Surrogate-model predictions

monoclinic HfO₂ in P2₁/c, Na–Nb defect pair (Naᵢ–Nb_Hf) by ML-hybrid DFT (HSE06) → binding energy for Nb_Hf• + Naᵢ• ⇌ (Nb_Hf–Naᵢ)•• (positive if bound) -0.08 eV
SiC in F-43m, diffusion of the Ta_Si-V_Si complex, 3C, charge state +2 by estimated DFT (r2SCAN) → migration barrier 4.84 eV
cubic BN, Li–vacancy defect pair (Liᵢ–V_N) by ML-hybrid DFT (HSE06) → binding energy for neutral defects (positive if bound) 4.76 eV
GaP in F-43m, N migration by the vacancy mechanism, zinc-blende, on P's site, paired with a vacancy of P, charge +1 by ML-predicted DFT (r2SCAN) → migration barrier 2.76 eV
diamond cubic Si in Fd-3m, interstitial Cr next to interstitial vanadium (V, which isn't a vacancy) by ML-estimated hybrid DFT (HSE06) → binding energy for Crᵢ× + vanadiumᵢ× ⇌ (Crᵢ–vanadiumᵢ)× (positive if bound) 1.11 eV
InP in F-43m, diffusion of the Cd_In-V_In complex, zinc-blende, charge state -4 by surrogate DFT (r2SCAN) → migration barrier 1.83 eV
wurtzite GaN in P63mc, F on N's site next to Hf on Ga's site by ML-estimated hybrid DFT (HSE06) → binding energy for neutral defects (positive if bound) 0.52 eV
monoclinic ZrO₂, Cu–W defect pair (Cuᵢ–W_Zr) by surrogate hybrid DFT (HSE06) → binding energy for neutral defects (positive if bound) 0.7 eV